Surrogate-model predictions

β-Ga2O3 (C2/m), 1NN complex of Mn substituting for Ga with substitutional Fe on the Ga site
functional: ML-estimated HSE06
binding energy associated with Fe_Ga(+1) + Mn_Ga(+1) → Fe_Ga–Mn_Ga(+2): -0.06 eV

alpha-Al2O3, Cu in place of one Al atom paired with a Zn_Al substitution
functional: ML-HSE06
binding energy (Fermi level at mid-gap): -0.34 eV

zinc-blende AlAs (F-43m), vacant Al site with the Cd_Al substitutional defect as its nearest neighbour
functional: estimated HSE06
charge-conserving binding energy for Cd_Al(-1) + v_Al(+1) → Cd_Al–v_Al(0): 0.64 eV

zinc-blende SiGe, Sb on Si's site next to interstitial Co, an ordered alloy
functional: estimated HSE06
E_B (neutral): 0.19 eV

4H-SiC (P63mc), Sc_Si-Li_i pair
functional: ML-predicted HSE06
binding energy (positive if they attract) (Fermi level at the conduction band's bottom): 0.92 eV

β-Si3N4, Cd atom occupying a Si site beside B on the Si site
functional: ML-estimated HSE06
binding energy for all-neutral constituents: 0.88 eV

monoclinic HfO2, Li_i interstitial next to interstitial nitrogen
functional: ML-predicted HSE06
binding energy, neutral complex from neutral partners: 3.49 eV

monoclinic ZrO2 (P21/c), Mn_Zr-N_O complex
functional: surrogate HSE06
stabilization energy of the pair in Mn_Zr(0) + N_O(-1) → Mn_Zr–N_O(-1): 0.39 eV